# Neural-network predictions for known or invented materials (not first-principles results)

We ran ML-r2SCAN meta-GGA on Ti3Rh5 in Pbam and found that its shear modulus is 83 GPa.